ML estimates for real and hypothetical materials.

CaZr3Co2AgIr in I4122 | ML-DFT-r2SCAN | crystal density: 8.14 g/cm³
Cs4Gd2CdCl12 in Pnnm | ML-r²SCAN+rVV10 | conduction-band effective mass along c: 23.9 m0